β-Co, isolated B solute atom
functional: ML-r²SCAN
solution energy referenced to the solute's elemental chemical potential: 0.2 eV

Mg3Zr12N16(321) surface (No. 229)
functional: ML-r²SCAN
electron work function: 2.7 eV

Ga0.4375Al0.5625As–Zn0.5Hg0.5S heterointerface grown on AlAs0.6875P0.3125(001)
functional: ML-HSE06 + SOC
remark: this method failed a lab check
valence band step from Hg0.5Zn0.5S to Al0.5625Ga0.4375As: 0.8 eV

Pd4AuSb(31-1) surface (No. 12)
functional: ML-RPBE
ΔE_ads(CO) at the RPBE level: -1.2 eV

Sc5CoPd4 (No. 123), Pd/Sc site exchange, charge: 0
functional: ML-r²SCAN
formation energy of a close antisite pair: 1.9 eV

Th2InFeCoSn2B10 (No. 63), point defect v_In^{0}, In-rich growth conditions
functional: ML-r²SCAN
E_f: 0.3 eV

BaLaSi2 (No. 38)
functional: ML-r²SCAN
incompressibility: 49 GPa

ScPdSb (No. 109)
functional: ML-r2SCAN+rVV10
incompressibility: 109 GPa

BaSO4(100) surface (No. 64), from the bulk band edges
functional: ML-HSE
ionization potential: 8.1 eV

Ti2AlN (P63/mmc)
functional: ML-r2SCAN+rVV10, quasi-harmonic to first order
mean linear thermal expansion coefficient at 300 K from r2SCAN: 7 ppm/°C

Ca6Pd2Bi (No. 71)
functional: ML-r²SCAN
incompressibility: 34 GPa

Cr2Ga3 (P63/mmc), (0001) surface
functional: ML-GGA-PBEsol
electron work function: 4.4 eV

amorphous As–Sb–Se (32 at.% As, 20 at.% Sb and 48 at.% Se)
functional: ML-r2SCAN+rVV10
remark: a learned potential made the glass
formation energy per atom: -0.1 eV atom⁻¹

Al0.0625Ga0.9375As0.5625Sb0.4375–InAs heterointerface grown on In0.49Ga0.51As(001)
functional: ML-HSE06 + SOC
remark: this method failed a lab check
valence band step from InAs to Al0.0625Ga0.9375As0.5625Sb0.4375: 0.2 eV

SrRhCoC2 (I-4m2)
functional: ML-r²SCAN
plasma energy ħω_p: 3.6 eV

CaZrSb2 (No. 166)
functional: ML-HSE
predicted VBM–CBM gap: 0.0 eV

amorphous SiAlTiON (17.9 at.% Si, 16 at.% Al, 4.2 at.% Ti, 48.8 at.% O and 13 at.% N)
functional: ML-r²SCAN
remark: a learned potential made the glass
predicted E_gap (incl. tail states): 2.3 eV

SnNbO4 (No. 14)
functional: ML-HSE
predicted VBM–CBM gap: 2.2 eV

Y2Ir2Al (No. 15), Al/Ir site exchange, charge: 0
functional: ML-r²SCAN
formation energy of a close antisite pair: 1.5 eV

Ge8H16Sb4S4Sn (No. 63)
functional: ML-HSE
predicted VBM–CBM gap: 1.6 eV

Y3V2CrAs3(101) surface (No. 139)
functional: ML-GGA-PBEsol
electron work function: 3.5 eV

C16H13NO4Au (No. 2)
functional: ML-r2SCAN+rVV10
formation energy from the elements: -0.2 eV atom⁻¹

Zr2BeRh2O8(001) surface (No. 62), from the bulk band edges
functional: ML-HSE
ionization potential: 6.8 eV

ScPdPt15AuSe18 (No. 15)
functional: ML-r2SCAN+rVV10
mh*: 1.2 mₑ